Estimated by a model fitted to DFT

Immm Ti3B4 (001) deposited on Pm-3m MgPd (100) by ML-predicted r2SCAN+rVV10 => interface separation energy 4.6 J/m2
I-42d SiO2 (101) deposited on P21/m TiS3 (001) by ML-predicted r2SCAN+rVV10 => interface separation energy 0.6 J/m2
I4/mcm Ta2Si(101) on I-42d CuGaS2(101) by ML-predicted r2SCAN+rVV10 (remark: this method failed a lab check: work of separation) => interface separation energy 2 J/m2
Fm-3m Ag (100) deposited on P63/mcm Nb5N6 (10-10) by ML-predicted r2SCAN+rVV10 => interface separation energy 2.3 J/m2
Fm-3m BaTe(100) on Fm-3m HgF2(111) by ML-predicted r2SCAN+rVV10 => interface separation energy 1.3 J/m2
Pm-3m YPd3 (100) deposited on I4mm Pb2ZrTiO6 (110) [perovskite (100)] by ML-predicted r2SCAN+rVV10 (remark: this method failed a lab check: work of separation) => interface separation energy 2.6 J/m2
Pm-3m SrMg (110) deposited on Fm-3m ThN (100) by ML-predicted r2SCAN+rVV10 => interface separation energy 1.2 J/m2
P63/mmc Ru(10-10) on Pm-3m ScPd3(110) by ML-predicted r2SCAN+rVV10 => interface separation energy 3.9 J/m2
Imm2 Cu2SnTe3 (010) deposited on P42/mnm CoGa3 (001) by ML-predicted r2SCAN+rVV10 => interface separation energy 1.5 J/m2
P4/mmm PdHg (110) deposited on Pm-3m LaPd3 (100) by ML-predicted r2SCAN+rVV10 => interface separation energy 2.8 J/m2
Pbam Ru5Si3 (010) deposited on P6422 TaSi2 (10-10) by ML-predicted r2SCAN+rVV10 => interface separation energy 5.2 J/m2
Fm-3m TbAs (100) deposited on Im-3m Nb (111) by ML-predicted r2SCAN+rVV10 => interface separation energy 2.4 J/m2
In2O3 (11−20) (corundum structure) covered by Be (0001) by ML-predicted r2SCAN+rVV10 (remark: this method failed a lab check: a work of adhesion's change between two substrates) => work of interfacial separation per unit area 2.2 J/m2
Pna21 BeSiN2 (010) deposited on I41/a SrMoO4 (101) by ML-predicted r2SCAN+rVV10 => interface separation energy 1.3 J/m2
I4/m Ta4N5 (100) deposited on Cmcm BaPd (010) by ML-predicted r2SCAN+rVV10 => interface separation energy 1.7 J/m2
Fd-3m LaRh2 (100) deposited on P6/mmm NdGa2 (10-12) by ML-predicted r2SCAN+rVV10 => interface separation energy 3.1 J/m2
Fm-3m NiSi2 (111) deposited on P63/mmc Hf2S (0001) by ML-predicted r2SCAN+rVV10 => interface separation energy 3.7 J/m2
P4/mbm Ta3B2 (110) deposited on F-43m GaP (110) by ML-predicted r2SCAN+rVV10 (remark: this method failed a lab check: work of separation) => interface separation energy 2.9 J/m2
F-43m ZnTe (111)B deposited on P-3m1 CaCd2P2 (0001) by ML-predicted r2SCAN+rVV10 => interface separation energy 0.6 J/m2
Fm-3m TiC(100) on P42/mnm FeGa3(001) by ML-predicted r2SCAN+rVV10 (remark: this method failed a lab check: work of separation) => interface separation energy 2.1 J/m2
Im-3m K (111) deposited on Fm-3m KF (100) by ML-predicted r2SCAN+rVV10 (remark: this method failed a lab check: work of separation) => interface separation energy 0.2 J/m2
Fm-3m LaMg3(110) on Fd-3m ZrMo2(110) by ML-predicted r2SCAN+rVV10 => interface separation energy 3 J/m2
YB2 (10−11) (aluminium diboride type) covered by Ir (001) by ML-predicted r2SCAN+rVV10 (remark: this method has passed no lab check, and failed one on pairs that react) => work of interfacial separation per unit area 4.5 J/m2
Fm-3m NbC(100) on Fm-3m Pb(110) by ML-predicted r2SCAN+rVV10 => interface separation energy 1 J/m2
P63/mmc Ti2GaC (0001) deposited on Pnma PdGe (011) by ML-predicted r2SCAN+rVV10 => interface separation energy 3.6 J/m2
P6/mmm LaZn5 (0001) deposited on Pbcm PbO (100) by ML-predicted r2SCAN+rVV10 (remark: this method failed a lab check: work of separation) => interface separation energy 0.6 J/m2
Pa-3 FeS2(100) on I4/mmm Sr2TiO4(001) by ML-predicted r2SCAN+rVV10 => interface separation energy 0.8 J/m2
Fm-3m Al(110) on I-43d Cu15Si4(110) by ML-predicted r2SCAN+rVV10 => interface separation energy 2.9 J/m2
P-3m1 CaMg2As2(10-11) on P-3m1 SnSe2(0001) by ML-predicted r2SCAN+rVV10 => interface separation energy 0.4 J/m2
I4/mcm Zr2Ni (101) deposited on P6/mmm YCu5 (10-10) by ML-predicted r2SCAN+rVV10 => interface separation energy 3.3 J/m2
I41/amd Sn(110) on I4/mmm In(001) by ML-predicted r2SCAN+rVV10 => interface separation energy 1.1 J/m2
P-31m Ta2N (10-10) deposited on Cmcm ScGe (001) by ML-predicted r2SCAN+rVV10 => interface separation energy 3 J/m2